Output of a DFT surrogate (not simulated directly):

Task: estimate the ML-r2SCAN+rVV10 result for cubic Rh3NiGd (No. 221).
Answer: spin polarization ratio at the Fermi energy (absolute value) 29.1 %

Task: estimate the ML-r2SCAN+rVV10 result for a (010) slab of orthorhombic InAsO3 (No. 36).
Answer: isotropic part of the surface stress tensor (positive for tension) 0.28 N/m

Q: What does ML-r2SCAN meta-GGA give for hexagonal SnHgLa (No. 194)?
A: The reflectance (λ = 450 nm) is 51.3 %.

Q: What does ML-r2SCAN+rVV10 give for U6Te12AsP8 (P1)?
A: The imaginary part of the interband dielectric function at 2 eV is 13.8.

Task: estimate the ML-r2SCAN with HSE06 band edges result for YIn deposited on SiGe(100) (remark: this method failed a lab check).
Answer: Schottky barrier height for holes 0.69 eV

Task: estimate the ML-r2SCAN meta-GGA result for monoclinic Y4SiGeC2N4O8 (No. 8).
Answer: intensity of the strongest IR band 3578 km/mol

Q: What does ML-r2SCAN meta-GGA give for Cr3AsGa (Cmcm)?
A: The ħω_p (intraband, unscreened) is 2.16 eV.

Task: estimate the ML-r2SCAN meta-GGA result for Cr2B (Fddd).
Answer: C11 489 GPa

Task: estimate the ML-r2SCAN+rVV10 and r2SCAN result for monoclinic Be3Zn2Te5 (No. 4).
Answer: intensity of the strongest IR band 624 km/mol

Q: What does ML-r2SCAN+rVV10 with HSE06 band edges give for a TiO2(112) (I41/amd)/trigonal CaMg2N2(0001) heterostructure?
A: The conduction band lineup (film measured from the substrate) is -2.55 eV.

Q: What does ML-r2SCAN meta-GGA give for orthorhombic Pd4Ag3Ca (No. 47)?
A: The reflectance (λ = 450 nm) is 49.3 %.

Q: What does ML-r2SCAN+U give for triclinic CrMn3P6Te2O24 (No. 1)?
A: The energy offset of the next same-spin conduction band is 0.16 eV.

Task: estimate the ML-r2SCAN meta-GGA result for orthorhombic Zr4BaSi (No. 65).
Answer: imaginary part of the relative permittivity at 633 nm 20.3

Q: What does ML-r2SCAN+rVV10 give for triclinic PuH2P2O6 (No. 2)?
A: The largest local spin moment inside an integration sphere is 3.83 μ_B.

Q: What does ML-r2SCAN and HSE06 give for Ba3Ra3Ca2Cu4O12 (C2)?
A: The largest piezoelectric energy harvesting (PEH) figure of merit is 0.47 GPa.

Task: estimate the ML-r2SCAN+U result for Ba4CrRuO8 (Cmmm).
Answer: electron effective mass me* along the c direction 4.3 mₑ